Estimates from a network trained on simulations for possibly hypothetical materials:

ML-r²SCAN+rVV10 gives C13H13N5S [P-1] an electron band mass of 6 m0.
ML-DD-RSH-CAM with spin-orbit coupling predicts that Ba2Ca2Mg2Cd2In3As3 [C2/m] has a predicted energy band gap of 0.3 eV.
ML-HSE06 on a learned potential's paths predicts that Ba_{i} migration in BaTi4O9 (barium tetratitanate) [Pmmn] (ion charge: 2, path: the easiest) has a migration barrier of 3.3 eV.
ML-r²SCAN+rVV10 with HSE06 band edges predicts that BaCeO3(101) grown on Na3AgO2(110), lattice match 2 has a valence band lineup (film measured from the substrate) of -1.7 eV.
ML-r2SCAN predicts that SrTeO4 (strontium tellurate) [P21/c] has a direction-averaged phonon thermal conductivity of the isotopically pure crystal at 300 K from the Boltzmann transport equation with r2SCAN of 2.4 W/m-K.
ML-r2SCAN predicts that cobalt-niobium-phosphorus amorphous alloy (75 at.% Co, 7 at.% Nb and 18 at.% P) (remark: a learned potential made the glass; the modulus is about 15% above a fully relaxed glass's) has a Young's modulus E of 167 GPa.
ML-r²SCAN+rVV10 predicts that Li3ScAl2Ir6 [Immm] has a predicted energy band gap of 0.0 eV.
ML-r2SCAN predicts that LiY2NiSe4 [P21/c] has a G-modulus of 29 GPa.